glassy Ca0.62La0.25Hf0.13 / ML-DFT-r2SCAN (remark: a learned potential made the glass) / density 3.3 g/cm³
ordered BeTe0.75Se0.25 (P-4m2, #115), vacant Te site (Va_Te) / ML-DD-RSH-CAM (remark: further charges may be stable) / transition level above valence band (+1/0) 1.6 eV
Zr3Ga2/β-Ga2O3(001) / ML-r2SCAN with HSE06 band edges (remark: this method failed a lab check) / electron barrier 0.0 eV
CaIn2S4 (Cccm, #66), Zn dopant on an In site (Zn_In) / ML-DFT-HSE06 (remark: further charges may be stable) / transition level above valence band (0/-1) 0.5 eV
Ce15Zn2Si9H2Au (R3m) / ML-DFT-r2SCAN / plasma frequency 0.9 eV
EuMn2O5 (Pbam, #55), (140)-oriented surface / ML-DFT-r2SCAN / adsorption energy of CO by r2SCAN -0.7 eV
Ca3Hf2O7 (I4/mmm, #139) / ML-PBE0 / static dielectric constant 59
GaAsSb (56.25% Sb)/ZnSSe (62.5% Se) heterojunction grown on Si(001) / ML-HSE06 + spin-orbit coupling (remark: this method failed a lab check) / electron barrier from the first layer into the second 0.0 eV
MgF2(110) with a MgI2(0001) overlayer / ML-r2SCAN+rVV10 (remark: this method failed a lab check) / work of separation 0.2 J/m²
Sr3(PO4)2 (R-3m), (0001) surface / ML-DFT-r2SCAN / ionization potential 4.5 eV
Mn3Fe3Co8Se2 (P3, #143), (0001)-oriented surface / ML-r2SCAN+rVV10 / surface energy 0.3 J/m²
Rb2NaLi2La2Br11 (I-4c2) / ML-r2SCAN+rVV10 / hole mass 4 m_e
SiMnO4 (Pnma, #62) / ML-DFT-r2SCAN / mean electron effective mass 3 electron masses
Cu2ZnSiTe2S2 (C2, #5), Fe dopant on a Cu site (Fe_Cu) / ML-r2SCAN with HSE06 band edges (remark: further charges may be stable) / transition level above valence band (+1/0) 0.8 eV
Ag2P3 (C2/m, #12), Sn dopant on a P site (Sn_P) / ML-r2SCAN with HSE06 band edges (remark: further charges may be stable) / transition level above valence band (0/-1) 0.1 eV
HfSe3(001) with a LaRu2(111) overlayer / ML-r2SCAN+rVV10 with HSE06 band edges (remark: this method failed a lab check) / electron barrier 0.1 eV
amorphous Sb32Ge14Se54 / ML-r2SCAN+D3 (remark: a learned potential made the glass) / formation energy -0.1 eV/atom
LiOsF6 (R-3, #148) / ML-DFT-HSE06 / electronic permittivity 2.4
SrOsO3 (Pnma, #62), (101)-oriented surface / ML-RPBE / adsorption energy of H by RPBE -0.8 eV
MnSiTe3 (R-3), neutral Si vacancy, Si-rich / ML-r2SCAN+rVV10 / formation energy 1.3 eV
Zn3ZrO5 (P63/mmc, #194) / ML-DFT-HSE06 / electronic permittivity 3.8
interface between Ni(001) and InTaO4(010) / ML-r2SCAN+rVV10 (remark: this method failed a lab check) / work of separation 1.8 J/m²
Lu2SiO5(20-1)/RbI(110) heterojunction / ML-r2SCAN+rVV10 with HSE06 band edges / valence offset (film less substrate) -1.0 eV
LaCuOS(001) with a Ru(0001) overlayer, fit 2 / ML-r2SCAN+rVV10 with HSE06 band edges (remark: this method failed a lab check) / electron barrier 1.8 eV
Ag3Al(PO4)2 (C2/m, #12) / ML-DFT-HSE06 / electronic permittivity 3.4
Y12Si5 (C2/m, #12) / ML-DFT-r2SCAN / shear modulus 37 GPa
CsNi2RuS3(AsS4) (R-3, #148), (02-21)-oriented surface / ML-r2SCAN+U+rVV10 / ionization potential 4.8 eV
Mn2Ge5 (P4/mbm, #127), (210)-oriented surface / ML-DFT-r2SCAN / work function 4.4 eV
W2HfC3 (R32, #155), (01-12)-oriented surface / ML-DFT-r2SCAN / work function 4.1 eV
NbN(100)/1L-Bi2Se3 junction / ML-r2SCAN+rVV10 / unrelaxed work of separation 1.6 J/m²
crystalline ReBa/a-HfO2 interface / ML-DFT-r2SCAN (remark: a learned potential made the glass; this method failed a lab check) / effective work function 3.3 eV
Hf2Ga on BP(110) / ML-r2SCAN with HSE06 band edges (remark: this method failed a lab check) / electron barrier 1.2 eV